Machine-learning estimates, not calculations

Cu3Au (111)/Sn-terminated CaSnO3 (010) by estimated r2SCAN+rVV10 (remark: this method failed a lab check: a work of adhesion's change between two substrates) → W_sep 1.44 J m-2
Pt(111) on WB(110) (α-MoB structure) by estimated r2SCAN+rVV10 (remark: this method has passed no lab check, and failed one on pairs that react) → W_sep 4.26 J m-2
PtTe2 (0001) [P-3m1] on top of Mg (10-10) [P63/mmc] by estimated r2SCAN+rVV10 → W_sep 0.91 J m-2
F-43m AlP(110) on F-43m YPtSb(110) by estimated r2SCAN+rVV10 → W_sep 1.23 J m-2
Ti (0001) [P63/mmc] on top of BaO (100) [Fm-3m] by estimated r2SCAN+rVV10 (remark: this method failed a lab check: work of separation) → W_sep 1.52 J m-2
Mo3Al2C (100) [P4132] on top of Ti5Si4 (001) [P41212] by estimated r2SCAN+rVV10 → W_sep 4.94 J m-2
Nb3Pt (111) [Pm-3n] on top of Ir (111) [Fm-3m] by estimated r2SCAN+rVV10 → W_sep 5.08 J m-2
PtIn2 (111) [Fm-3m] on top of Sm2O2Se (01-11) [P-3m1] by estimated r2SCAN+rVV10 (remark: this method failed a lab check: work of separation) → W_sep 0.68 J m-2
RhSi (100) [P213] on top of MoGe2 (101) [Pnma] by estimated r2SCAN+rVV10 → W_sep 2.66 J m-2
Ni (111) [Fm-3m] on top of PrOBr (001) [P4/nmm] by estimated r2SCAN+rVV10 (remark: this method failed a lab check: work of separation) → W_sep 0.53 J m-2
BiOBr (001) [P4/nmm] on top of RbCaF3 (100) [Pm-3m] by estimated r2SCAN+rVV10 → W_sep 0.23 J m-2
Ru (0001)/IrO2 (101) by estimated r2SCAN+rVV10 (remark: this method has passed no lab check, and failed one on pairs that react) → W_sep 3.54 J m-2
CaMg2N2 (10-11) [P-3m1] on top of TbN (100) [Fm-3m] by estimated r2SCAN+rVV10 → W_sep 1.47 J m-2
Sb (0001)/polar orthorhombic hafnia-structured ZrO2 (110) by estimated r2SCAN+rVV10 (remark: this method failed a lab check: a work of adhesion's change between two substrates) → W_sep 0.51 J m-2
Rh (001)/Bi2O3 (−101) by estimated r2SCAN+rVV10 (remark: this method failed a lab check: a work of adhesion's change between two substrates) → W_sep 1.48 J m-2
BiVO4 (010) [Pbcn] on top of Ta3N5 (110) [Cmcm] by estimated r2SCAN+rVV10 → W_sep 1.03 J m-2